Approximate values from a learned model for possibly hypothetical materials

Q: What does ML-DFT (r2SCAN) give for Ba$_7$Sr$_3$Mn$_{14}$Sb$_{14}$As$_2$ (P$\bar{1}$)?
A: The energy offset of the next same-spin conduction band is 0.03 eV.

Task: estimate the ML-r²SCAN+U+rVV10 result for CrAgKCl6 (C2).
Answer: energy offset of the next same-spin conduction band 1.46 eV

Q: What does ML-DFT (r2SCAN) give for Rb8Pu2TlGa3F28 (I4/mmm)?
A: The energy offset of the next same-spin conduction band is 0.03 eV.

Task: estimate the ML-r²SCAN+U result for Ba$_2$Ta$_3$ReO$_{12}$ (R$\bar{3}$m).
Answer: energy offset of the next same-spin conduction band 0.50 eV

Task: estimate the ML-r²SCAN+U result for Ca$_2$Fe$_3$F$_{10}$ (P2$_1$/c).
Answer: energy offset of the next same-spin conduction band 0.06 eV

Q: What does ML-r²SCAN+U give for Ce$_2$NCl$_3$ (I4$_1$/a)?
A: The energy offset of the next same-spin conduction band is 0.00 eV.

Task: estimate the ML-DFT (r2SCAN) result for Ni$_2$InSeS$_2$ (P1).
Answer: energy offset of the next same-spin conduction band 0.09 eV

Task: estimate the ML-DFT (r2SCAN) result for Sr2BiCu2GaO7 (Ima2).
Answer: energy offset of the next same-spin conduction band 0.01 eV